Within ML-r2SCAN+rVV10, a W(110)/C54-type TiSi$_{2}$(010) stack (remark: this method failed a lab check) is found to have an ideal work of separation (W$_{sep}$) of 4.47 J/m².
Pd(001) on Si3N4(10−10) (β-silicon nitride structure) was studied in ML-r2SCAN+rVV10 (remark: this method failed a lab check), where its ideal work of separation (W$_{sep}$) equals 2.60 J/m².
a Ni(111)/Pd-terminated PdCoO$_{2}$(0001) stack was studied in ML-r2SCAN+rVV10 (remark: this method failed a lab check), where its ideal work of separation (W$_{sep}$) equals 4.73 J/m².
a Cu(001)/VC(110) stack was studied in ML-r2SCAN+rVV10 (remark: this method failed a lab check), where its ideal work of separation (W$_{sep}$) equals 3.65 J/m².
Within ML-r2SCAN+rVV10, CuZn(110) on TiO2(100) (rutile structure) (remark: this method failed a lab check) is found to have an ideal work of separation (W$_{sep}$) of 0.62 J/m².
a CuPd(110)/HfC(110) stack was studied in ML-r2SCAN+rVV10 (remark: this method failed a lab check), where its ideal work of separation (W$_{sep}$) equals 4.01 J/m².
a Pb(001)/BaO(001) stack was studied in ML-r2SCAN+rVV10 (remark: this method failed a lab check), where its ideal work of separation (W$_{sep}$) equals 0.50 J/m².
a Fe(110)/NaF(001) stack was studied in ML-r2SCAN+rVV10 (remark: this method failed a lab check), where its ideal work of separation (W$_{sep}$) equals 0.43 J/m².
Within ML-r2SCAN+rVV10, a CuZn(110)/Al-terminated Ti$_{3}$AlC$_{2}$(0001) stack (remark: this method failed a lab check) is found to have an ideal work of separation (W$_{sep}$) of 2.76 J/m².
a Cd(0001)/LiCl(110) stack was studied in ML-r2SCAN+rVV10 (remark: this method failed a lab check), where its ideal work of separation (W$_{sep}$) equals 0.32 J/m².
a Ga(010)/Ca-terminated CaSnO$_{3}$(010) stack was studied in ML-r2SCAN+rVV10 (remark: this method failed a lab check), where its ideal work of separation (W$_{sep}$) equals 0.93 J/m².
Within ML-r2SCAN+rVV10, a Ga(010)/BaO(110) stack (remark: this method failed a lab check) is found to have an ideal work of separation (W$_{sep}$) of 1.30 J/m².
Cr(110) on C-ended Ti3AlC(001) (antiperovskite structure) was studied in ML-r2SCAN+rVV10 (remark: this method failed a lab check), where its ideal work of separation (W$_{sep}$) equals 3.73 J/m².
Within ML-r2SCAN+rVV10, a Cu(001)/ThO$_{2}$(110) stack (remark: this method failed a lab check) is found to have an ideal work of separation (W$_{sep}$) of 1.06 J/m².
Within ML-r2SCAN+rVV10, a Cu(001)/MgO(001) stack (remark: this method failed a lab check) is found to have an ideal work of separation (W$_{sep}$) of 0.79 J/m².
a Cu(001)/VN(001) stack was studied in ML-r2SCAN+rVV10 (remark: this method failed a lab check), where its ideal work of separation (W$_{sep}$) equals 1.88 J/m².